Estimated by a model fitted to DFT

Q: What does surrogate HSE06 give for Mg on Ge's site next to Sn on Ge's site in rutile GeO2 (space group P42/mnm)?
A: The pair binding energy (positive means attraction) for Mg_{Ge}^{-} + Sn_{Ge}^{0} → (Mg_{Ge}-Sn_{Ge})^{-} is 0.09 eV.

Q: What does ML-estimated HSE06 give for a pair made of a Cl interstitial defect and a native O interstitial in corundum (Al2O3)?
A: The pair binding energy (positive means attraction) for E_F at the CBM is 0.27 eV.

Q: What does estimated HSE06 give for a pair made of Sn at a substitutional site and a Be interstitial defect in diamond cubic Si (space group No. 227)?
A: The pair binding energy (positive means attraction) for Sn_{Si}^{0} + Be_{i}^{2+} → (Sn_{Si}-Be_{i})^{2+} is 0.1 eV.

Task: estimate the estimated HSE06 result for a pair made of a P substitutional on Si and a Cu interstitial defect in quartz (SiO2) (space group No. 154) (remark: shallow levels aren't counted).
Answer: (2−/0) CTL above the VBM 7.15 eV

Task: estimate the ML-HSE06 result for a pair made of an Al substitutional on Mo and an Al substitutional on Mo in molybdenite (MoS2) (space group No. 194) (remark: shallow levels aren't counted).
Answer: (4−/3−) CTL below the CBM 0.25 eV

Task: estimate the ML-predicted HSE06 result for a pair made of a Ta substitutional on Y and a K interstitial defect in cubic Y2O3 (space group No. 206) (remark: shallow levels aren't counted).
Answer: (−/0) CTL above the VBM 5.22 eV

Q: What does ML-predicted HSE06 give for a pair made of a Fe substitutional on Al and a H interstitial defect in wurtzite AlN (remark: shallow levels aren't counted)?
A: The (−/0) CTL above the VBM is 4.17 eV.

Q: What does surrogate HSE06 give for O on Hf's site next to interstitial Na in monoclinic HfO2 (space group P21/c) (remark: shallow levels aren't counted)?
A: The (+/2+) CTL below the CBM is 4.56 eV.